These calculated values have been blurred a little, so none is exact

According to approximate HSE06, a Zn$_{Ga}$-Ca$_{Ga}$ pair in gallium nitride (remark: the host may rearrange around Ca_Ga–Zn_Ga(+1)) has an E$_{b}$ (positive means attraction) for E$_{F}$ at the VBM of 0.93 eV.